Crystal  Theory  Rigid work of separation [J/m2]
RuAl(110)/monolayer SnS₂ junction  ML-r2SCAN+rVV10  5.9